Machine-learning estimates, not calculations

P63/mcm Nb5N6(0001) on Pm-3m TbZn(111) / estimated r2SCAN+rVV10 / interface separation energy: 3.67 J/m²
ScPd$_{3}$(100) [Pm$\bar{3}$m]/TbHg(100) [Pm$\bar{3}$m] stack / estimated r2SCAN+rVV10 / interface separation energy: 3.37 J/m²